Surrogate-model predictions

Within ML-estimated DFT-HSE06, In on B's site next to Li on B's site in BN [F-43m] is found to have a pairing energy (In_B× + Li_B• → (In_B-Li_B)•, energy cost of separating the pair) of 1.15 eV.
Within estimated DFT-HSE06, Ta on Al's site next to Y on Al's site in wurtzite AlN [P63mc] (remark: shallow levels aren't counted) is found to have a (+/0) charge transition level above the VBM of 4.25 eV.
W on Hf's site next to interstitial Be in HfZrO4 [Pc] (an ordered alloy) was studied in estimated DFT-HSE06, where its pairing energy (W_Hf× + Be_i•• → (W_Hf-Be_i)••, energy cost of separating the pair) equals 0.43 eV.
Within surrogate DFT-r2SCAN, vacancy-assisted diffusion of substitutional Ge on Cd sites in CdTe (q = 0) is found to have a migration barrier of 1.74 eV.
Hf at the In position complexed with Mn at the In position in c-In2O3 was studied in ML-DFT-HSE06 (remark: shallow levels aren't counted), where its (3+/2+) charge transition level above the VBM equals 0.17 eV.
Within ML-predicted DFT-HSE06, Y at the B position complexed with Zr at the B position in cubic BAs [F-43m, cubic] is found to have a pairing energy (p-type limit, EF = Ev, energy cost of separating the pair) of 0.17 eV.
W at the Al position complexed with an interstitial Co atom in theta-Al2O3 was studied in ML-estimated DFT-HSE06 (remark: shallow levels aren't counted), where its (+/0) charge transition level below the CBM equals 1.75 eV.
Within ML-DFT-HSE06, Lu migration by the interstitial mechanism in HfO2 [Pca21] (polar orthorhombic, charge +1) is found to have a migration barrier of 2.3 eV.